Source of all values: a machine-learned model estimating the named method's output, not calculations or measurements. Some random noise has been added.

Applied to bismuth on a host lattice site at the junction of amorphous Y0.9Hf0.1O1.55 and SiGe3(001) (remark: an idealized interface; a learned potential made the glass), ML-r2SCAN gives the segregation energy (negative when the best interface site is more stable than a site inside the semiconductor) as -0.6 eV.
For one ruthenium atom in an interstitial position in the interfacial region of ZrGe (FeB type)/Si(111) (remark: an idealized interface), the interfacial segregation energy (energy at the preferred interface site, taking the semiconductor interior as zero) at the ML-r2SCAN level of theory is -2.5 eV.
In this work, the segregation energy per dopant atom for an interstitial chromium atom at the junction of LaRu2 and Ge(001) (remark: an idealized interface) at the ML-r2SCAN level is -2.0 eV.
The ML-r2SCAN segregation energy per atom (most stable interface position minus a position inside the semiconductor) for an interface between Ta2Ni and Si(001) containing bismuth occupying one Si site (remark: an idealized interface) is about -0.6 eV.
For a system consisting of a single zinc interstitial at the boundary between SiGe(001) and a film of HfMo2 (relaxed from COD 1522747) (remark: an idealized interface), the ML-r2SCAN segregation energy per dopant atom is -2.4 eV.
The ML-r2SCAN functional places the segregation energy (dopant energy at the best interface site minus that inside the semiconductor) for Os (hcp) on Ge(111) with aluminum at a site normally held by Ge at the interface (remark: an idealized interface) at -1.16 eV.
For the interfacial segregation energy of boron occupying one Si site in the interfacial region of Sr5Si3/SiGe(001) (remark: an idealized interface), ML-r2SCAN yields -0.66 eV.
What does ML-r2SCAN give for the interfacial dopant segregation energy of an extra cobalt atom between lattice sites where Nb3Ir meets Si(111) (remark: an idealized interface)? -1.59 eV.
